Properties predicted by machine learning

* Ba₆Ta₃Cd₂Sb₃O₁₁ (P2₁, monoclinic): ML-r²SCAN hole Frohlich coupling 1.95
* CaAg₂Se₂ (P-3m1, trigonal): ML-r2SCAN+rVV10 and r2SCAN hole Frohlich coupling 1.27
* Cs₃SiF₇ (P4/mbm, tetragonal): ML-r²SCAN hole Frohlich coupling 19.2
* Li₂WS₄ (P-42m, tetragonal): ML-r2SCAN+rVV10 and r2SCAN hole Frohlich coupling 1.00
* SrB2O3F2 (P31m): ML-r²SCAN hole Frohlich coupling 9.8
* Si₅O₄N₄ (Pmn2₁, orthorhombic): ML-r²SCAN hole Frohlich coupling 3.3
* Ag2O (Pn-3m): ML-r²SCAN hole Frohlich coupling 0.306
* CsNaZnO₂ (C2/c, monoclinic): ML-r²SCAN hole Frohlich coupling 8.0
* CaSb(SeO3)2Cl (Cmc21): ML-r²SCAN hole Frohlich coupling 7.6
* Ba₂SrS₃ (P-3m1, trigonal): ML-r2SCAN+rVV10 and r2SCAN hole Frohlich coupling 2.76
* Ca₃B₂P₄ (C2/c, monoclinic): ML-r²SCAN hole Frohlich coupling 0.94
* CuAlGeS₄ (I-4, tetragonal): ML-r²SCAN hole Frohlich coupling 0.90
* ordered Al₂SnTe₀.₅S₀.₅ (I-4, tetragonal): ML-r²SCAN hole Frohlich coupling 0.292
* Ba2AlCdTe3Pb (C2/m): ML-r2SCAN+rVV10 and r2SCAN hole Frohlich coupling 1.62
* Sn₂AsO₅ (P2₁/c, monoclinic): ML-r2SCAN+rVV10 and r2SCAN hole Frohlich coupling 4.1
* Ba₂Ra₄Sn₃Te₉ (C2/c, monoclinic): ML-r2SCAN+rVV10 and r2SCAN hole Frohlich coupling 3.16
* ordered SrTe₀.₅Se₀.₂₅S₀.₂₅ (P2/m, monoclinic): ML-r2SCAN+rVV10 and r2SCAN hole Frohlich coupling 1.84
* Li₂VTeO₆ (Pnn2, orthorhombic): ML-r²SCAN hole Frohlich coupling 5.5
* FrTaSiS5 (P-1): ML-r2SCAN+rVV10 and r2SCAN hole Frohlich coupling 2.94
* ordered RbPSe₂.₂₅S₀.₇₅ (P2₁, monoclinic): ML-r2SCAN+rVV10 and r2SCAN hole Frohlich coupling 3.6
* Ag₆WO₆ (R-3, rhombohedral): ML-r²SCAN hole Frohlich coupling 2.97
* Cs3Rb2Ho5Sn5S20 (P212121): ML-r2SCAN+rVV10 and r2SCAN hole Frohlich coupling 4.4
* Ni₂MgIn₂S₅ (Cm, monoclinic): ML-r²SCAN hole Frohlich coupling 1.15
* AlZnAs₃ (P6₃mc, hexagonal): ML-r²SCAN hole Frohlich coupling 0.267
* Ta2O3(SeO4)2 (C2/c): ML-r²SCAN hole Frohlich coupling 7.2
* K₃AcBr₆ (P2₁/c, monoclinic): ML-r2SCAN+rVV10 and r2SCAN hole Frohlich coupling 12.0
* MgCo2TiO6 (R3): ML-r²SCAN hole Frohlich coupling 2.44
* Na(NH3)2NH2 (C2221): ML-r2SCAN+rVV10 and r2SCAN hole Frohlich coupling 8.3
* Ba₅AgP₃I₂O₁₂ (Cmcm, orthorhombic): ML-r²SCAN hole Frohlich coupling 6.7
* Ga5Cu5Ge5Se12S8 (P21/c): ML-r²SCAN hole Frohlich coupling 0.92
* Pb₂TiO(TeO₃)₂ClF (P2₁, monoclinic): ML-r²SCAN hole Frohlich coupling 6.4
* spinel CdRh₂O₄: ML-r²SCAN hole Frohlich coupling 1.37